Q: What does ML-r2SCAN give for Ta$_7$Nb$_9$SiNiC$_{16}$ [P3m1]?
A: The shear modulus μ is 181 GPa.

Q: What does ML-HSE06 + SOC give for Ga$_{0.3125}$Al$_{0.6875}$P/InSb on Si(001) (remark: this method failed a lab check)?
A: The ΔE$_c$ (InSb relative to Al$_{0.6875}$Ga$_{0.3125}$P) is -0.3 eV.

Task: estimate the ML-RPBE result for Li$_3$Fe$_2$O$_5$(001) [Cm].
Answer: energy of adsorption of OOH (GGA-RPBE) 3.8 eV

Q: What does ML-r2SCAN give for Y$_2$RhAuC(001) [P4/mmm]?
A: The surface energy is 1.5 J/m².